Estimates, from a fitted model

Columns: ML-estimated band gap [eV]; ML-estimated Debye temperature Θ_D [K]
Al6 Ca6 S1 Se17 Zn3 = 3.3 250
Ag2 Cd1 Si1 Te4 = 1.4 160
Ba1 I4 Mn1 O12 [P1] = 3.0 230
Mg0.9Pb0.1O = 5.2 680
Ge0.14Sn0.86Se = 0.9 190
NaSb(SO4)2 = 4.6 300
Li2 Ru1 S3 = 0.47 320
Nd2 Rb1 Rh1 S4 = 1.3 250
Al6Cu3In4Te18 = 1.3 200
ZnGa2SiSb0.04As3.96 = 1.6 340
Mo3 Na2 O16 S3 = 3.1 330
Mn7 O12 Yb1 = 1.1 520
Hg3 La1 O6 Sc1 = 2.8 230
Al6 Pb1 Te10 = 1.7 180
Ge1 H2 O4 Sr1 [I-42m] = 5.4 410
Ba0.308Eu1.504H2.618Br = 2.1 240
K1.54Cu0.35Ti7.65O16 = 2.8 530
Mg2N0.39P1.61O7 = 6.2 630
Ce8Sb2Se0.5S14.5 = 2.0 270
F1 O6 Pb2 Ta2 = 3.3 290
Si0.97Sn0.03P2 = 1.7 500
InAg1.75Sb5.29Ge0.46Se11 = 1.0 170
Eu0.56Y0.44VO4 = 3.2 410
Cu(CN)2 = 3.9 220